Machine-learning estimates, not calculations

With ML-r2SCAN+rVV10, we obtain for TaN (10-11) (P-62m) on top of AgGaSe₂ (101) (remark: this method failed a lab check: work of separation) a work of separation of 1.36 J m⁻². With ML-r2SCAN+rVV10, we obtain for TbHg (111) on top of Nb₂C (100) a work of separation of 3.41 J m⁻². Calculations on AlN (10-10) on top of TcP₃ (100) with ML-r2SCAN+rVV10 yield a work of separation of 2.32 J m⁻². With ML-r2SCAN+rVV10, we obtain for Co₂MnGe (110) on top of ZrB₂ (0001) a work of separation of 4.59 J m⁻². With ML-r2SCAN+rVV10, we obtain for NbC (100) on top of YSe (100) a work of separation of 1.33 J m⁻². Calculations on K₂Se₃ (100) on top of La₂Zr₂O₇ (110) with ML-r2SCAN+rVV10 yield a work of separation of 0.46 J m⁻². With ML-r2SCAN+rVV10, we obtain for NbGa₃ (001) on top of TiSe (10-10) a work of separation of 1.46 J m⁻². With ML-r2SCAN+rVV10, we obtain for monoclinic Al₂O₃ (100) on top of BaO (100) a work of separation of 0.91 J m⁻².